| Compound | Symmetry | Case | Theory | Remark | Result |
|---|---|---|---|---|---|
| HgBi3SbP | Imm2 | - | ML-HSE | - | predicted band gap 0.00 eV |
| In0.125Al0.625Ga0.25As0.5Sb0.5/InAs on GaSb(001) | - | - | ML-HSE06 + spin-orbit coupling | this method failed a lab check | CBO (second layer relative to the first layer) -1.07 eV |
| TbMg (100) [Pm3̄m]/GaAsO₄ (011̄2) [P3₁21] | - | - | ML-r2SCAN+rVV10 with HSE06 band edges | this method failed a lab check; 4f levels left out | barrier height ΦBn 0.32 eV |
| K₃La₂Zr₃Ag₃Te₇S₅ | #11 | - | ML-r2SCAN+rVV10 | - | predicted band gap 0.35 eV |
| SnS | R3 | - | ML-r²SCAN | - | r2SCAN high-frequency relative permittivity 9.4 |
| Ta₂Zn₃Ni₃₀Ir₂Rh₃(221) slab | #35 | - | ML-r²SCAN | - | E_surf 2.20 J m-2 |
| non-crystalline Fe₀.₆₆Ti₀.₁₂B₀.₂₂ | - | - | ML-r²SCAN | a learned potential made the glass | formation energy E_f -0.05 eV/atom |
| BaTb2Se4 | Pnma | - | ML-r²SCAN | - | mh* 0.75 m0 |
| Ga₄GeSb₂Te | #111 | - | ML-HSE06+D3 | - | predicted band gap 0.63 eV |
| F-43m AlP(111)A on Ibam Na3AgO2(001) | - | - | ML-r2SCAN+rVV10 with HSE06 band edges | - | VBO (film relative to the substrate) 0.89 eV |
| CaLaRu₂Ge₄ | #6 | - | ML-r²SCAN | - | modulus of rigidity (G) 44.1 GPa |
| BeCdSi2P4 | P4 | at 300 K | ML-r²SCAN | - | lattice thermal conductivity without isotope scattering 19.1 W m-1 K-1 |
| Zr₂OS₃ | #12 | - | ML-HSE | - | optical dielectric constant 6.65 |
| Lu₃Dy₁₃O₂₄ | #1 | - | ML-r²SCAN | - | bulk modulus K 157 GPa |
| amorphous HfSiO₄ with a crystalline W₃AlC₄ overlayer | - | - | ML-r²SCAN | a learned potential made the glass | W_sep (unrelaxed) 1.13 J m-2 |
| amorphous Al₀.₇Si₀.₃O₀.₃₇N₀.₈₆/4H-SiC insulator-semiconductor interface | - | - | ML-r2SCAN with hybrid band edges | a learned potential made the glass; this method failed a lab check | CBO (insulator relative to the semiconductor) 0.84 eV |
| KIn(CO₃)₂(011̄2) slab | #148 | - | ML-r²SCAN | - | E_surf 0.50 J m-2 |
| Fm-3m Cu(110) on P-3m1 HfSe2(0001) | - | - | ML-r2SCAN+rVV10 with HSE06 band edges | this method failed a lab check | barrier height ΦBn 0.15 eV |
| V₂SiO₆ | #11 | - | ML-r2SCAN+U | - | mh* 7.5 m0 |
| glassy Ge₀.₃₉Sb₀.₁₄Se₀.₄₇ | - | - | ML-r2SCAN+rVV10 | a learned potential made the glass | formation energy E_f -0.09 eV/atom |
| ScAl₃ (100) [Pm3̄m]/Al₂O₃ (011̄2) [R3̄c], lattice match 4 | - | - | ML-r2SCAN+rVV10 with HSE06 band edges | this method failed a lab check | barrier height ΦBn 3.24 eV |
| MnGa₂TeS₃ | #1 | - | ML-r²SCAN | without LO-TO splitting | maximum zone-center phonon frequency (no LO-TO splitting) 340 1/cm |
| amorphous Sb29Ge19Se52 | - | - | ML-r2SCAN+rVV10 | a learned potential made the glass | formation energy E_f -0.13 eV/atom |
| ZnO (101̄0) with a Sc (0001) overlayer | - | - | ML-r2SCAN+rVV10 with HSE06 band edges | - | barrier height ΦBn -0.31 eV |